Machine-learning estimates, not calculations

wurtzite AlN (space group P63mc), Na on Al's site next to a vacancy of Al; ML-estimated HSE; binding energy (positive if they attract) (between neutral defects): 2.02 eV
Al2O3 (space group C2/m), Fe hopping between interstitial positions, θ-phase, q = +2; estimated r²SCAN; migration barrier: 0.57 eV
GaN, As-P pair (As_Ga–P_N); estimated HSE (remark: shallow levels aren't counted); transition level above valence band (+2/0): 2.35 eV
β-Ga2O3 (space group C2/m), Na on Ga's site next to a vacancy of Ga; estimated HSE (remark: shallow levels aren't counted); transition level below conduction band (0/-1): 2.44 eV
molybdenite (MoS2) (space group P63/mmc), Ga-Ge pair (Ga_S–Ge_Mo); surrogate HSE; binding energy (positive if they attract) (between neutral defects): 1.11 eV
α-quartz SiO2 (space group P3221), Fe on Si's site next to interstitial Na; surrogate HSE (remark: shallow levels aren't counted); transition level above valence band (0/-2): 7.31 eV
monoclinic HfO2, Si-Fe pair (Si_O–Fe_i); ML-predicted HSE; binding energy (positive if they attract) (Fermi level at the conduction band's bottom): 0.42 eV
Cu2O (space group Pn-3m), W hopping between interstitial positions, cuprite, q = +6; ML-r²SCAN; migration barrier: 1.47 eV
InGaZnO4 (space group P2/m), La-Si pair (La_In–Si_Ga), an ordered alloy; ML-estimated HSE; binding energy (positive if they attract) (La_In(0) + Si_Ga(+1) → La_In–Si_Ga(+1)): 0.14 eV
hafnon (HfSiO4), Te-N pair (Te_O–N_i); ML-estimated HSE; binding energy (positive if they attract) (Te_O(+2) + N_i(+2) → Te_O–N_i(+4)): -0.17 eV
baddeleyite (ZrO2), Sc-W pair (Sc_Zr–W_Zr); ML-predicted HSE; binding energy (positive if they attract) (Fermi level at the host's own trapped hole's level): 0.05 eV
rutile TiO2, Ta-H pair (Ta_Ti–H_i); ML-predicted HSE (remark: shallow levels aren't counted); transition level above valence band (+2/0): 3.11 eV
sinoite (Si2N2O), N-Cu pair (N_O–Cu_i); ML-estimated HSE; binding energy (positive if they attract) (N_O(-1) + Cu_i(+1) → N_O–Cu_i(0)): 1.61 eV
bixbyite In2O3 (space group Ia-3), Ca-S pair (Ca_In–S_O); ML-predicted HSE (remark: shallow levels aren't counted); transition level above valence band (+1/-1): 2.1 eV
Si, Fe-F pair (Fe_Si–F_i); ML-estimated HSE; binding energy (positive if they attract) (Fe_Si(0) + F_i(-1) → Fe_Si–F_i(-1)): 0.64 eV
hexagonal La2O3 (space group P-3m1), Cl on O's site next to Ge on La's site; ML-estimated HSE; binding energy (positive if they attract) (Cl_O(0) + Ge_La(-3) → Cl_O–Ge_La(-3)): 1.34 eV